Estimated by a model fitted to DFT

MoB (001) grown on body-centered cubic W (111) | surrogate r2SCAN+rVV10 | interfacial work of separation 4.78 J/m2
Sr2Ge (001) grown on BeTe (100) | surrogate r2SCAN+rVV10 | interfacial work of separation 1.26 J/m2
Al (001)/KCl (001) | surrogate r2SCAN+rVV10 (remark: this method failed a lab check: a work of adhesion's change between two substrates) | interfacial work of separation 0.27 J/m2
CuPd (110)/WSi-ended W5Si3 (110) | surrogate r2SCAN+rVV10 (remark: this method has passed no lab check, and failed one on pairs that react) | interfacial work of separation 4.31 J/m2
P63/mmc WB2(0001) on P21/c Co2Al9(101) | surrogate r2SCAN+rVV10 | interfacial work of separation 4.8 J/m2
CoGa (111) grown on SrPd5 (0001) | surrogate r2SCAN+rVV10 | interfacial work of separation 3.84 J/m2
Pm-3m ErMg(100) on P21/c La2Si2O7(011) | surrogate r2SCAN+rVV10 (remark: this method failed a lab check: work of separation) | interfacial work of separation 1.64 J/m2
C2/m Ni3Sn4(20-1) on Fm-3m Li2Te(111) | surrogate r2SCAN+rVV10 (remark: this method failed a lab check: work of separation) | interfacial work of separation 0.57 J/m2
Ti3InN (110) grown on TiO (201) | surrogate r2SCAN+rVV10 | interfacial work of separation 3.1 J/m2
P2/c MgWO4(11-1) on P63mc CdSe(10-10) | surrogate r2SCAN+rVV10 | interfacial work of separation 0.42 J/m2
SrPd5 (0001) grown on ZrRh3 (100) | surrogate r2SCAN+rVV10 | interfacial work of separation 4.43 J/m2
Ga (010)/ReB2 (11−20) | surrogate r2SCAN+rVV10 (remark: this method has passed no lab check, and failed one on pairs that react) | interfacial work of separation 3.13 J/m2
Pm-3n V3Sb(100) on Fm-3m Au(110) | surrogate r2SCAN+rVV10 | interfacial work of separation 3.14 J/m2
Cd (0001)/LaOCl (001) | surrogate r2SCAN+rVV10 (remark: this method failed a lab check: a work of adhesion's change between two substrates) | interfacial work of separation 0.34 J/m2
Fm-3m Xe(111) on P63/m Si3N4(10-10) | surrogate r2SCAN+rVV10 | interfacial work of separation 0.23 J/m2
MoSi2 (101) grown on Hf (10-10) | surrogate r2SCAN+rVV10 | interfacial work of separation 4.07 J/m2